Approximate values: calculated results with some random noise added.

Using approximate r²SCAN, we find that the shift of the band offsets (Al0.5Ga0.5As less GaAs) for interstitial Cl at the Al$_{0.5}$Ga$_{0.5}$As/GaAs(001) interface (1.56 × 10¹⁴ atoms per square centimeter) is 0.04 eV.
If approximate r²SCAN is used for GaP on Si(001) with Ge incorporated on Si sites at the interface (1.69 × 10¹⁴ atoms per square centimeter), the resulting shift of the band offsets (GaP less Si) is about -0.01 eV.
Density functional theory with approximate r²SCAN puts the shift of the band offsets (GaAs less Ge) for GaAs on Ge(001) with Pb incorporated on Ge sites at the interface (0.78 × 10¹⁴ atoms per square centimeter) at 0.0 eV.
Modelling B_Al, B_Ga or B_In at the In$_{0.5}$Al$_{0.5}$P/In$_{0.5}$Ga$_{0.5}$P(001) interface (0.78 × 10¹⁴ atoms per square centimeter) with approximate r²SCAN, one finds that the shift of the band offsets (In0.5Al0.5P less In0.5Ga0.5P) is about 0.01 eV.
For H as an interstitial at the interface of AlN on GaN(0001) (2.85×10¹⁴ per cm²), the shift of the band offsets (AlN less GaN) at the approximate HSE level of theory is -0.2 eV.
The approximate r²SCAN prediction for the shift of the band offsets (Al0.25Ga0.75N less GaN) of iron substituted for aluminum or gallium at the interface between Al$_{0.25}$Ga$_{0.75}$N and the GaN(0001) substrate (2.85 × 10¹⁴ atoms per square centimeter) is 0.02 eV.
Checked the approximate HSE shift of the band offsets (Al0.25Ga0.75As less GaAs) for boron substituted for aluminum or gallium at the interface between Al$_{0.25}$Ga$_{0.75}$As and the GaAs(001) substrate (1.56 × 10¹⁴ atoms per square centimeter) and got about -0.03 eV.
Within the approximate r²SCAN approximation, the shift of the band offsets (GaAs less Ge) for GaAs on Ge(001) with Pb incorporated on Ge sites at the interface (0.78 × 10¹⁴ atoms per square centimeter) takes the value about 0.05 eV.
The shift of the band offsets (Si0.5Ge0.5 less Ge) for the Si$_{0.5}$Ge$_{0.5}$/Ge(001) heterojunction with an interfacial Ge or Si atom replaced by Pb (1.55 × 10¹⁴ atoms per square centimeter) (remark: the alloy is an ordered stand-in), according to approximate r²SCAN, is about 0.01 eV.
Going by approximate r²SCAN, the shift of the band offsets (InAs less GaSb) for Al in place of Ga at the interface of InAs on GaSb(001) (0.66×10¹⁴ per cm²) should be about 0.0 eV.
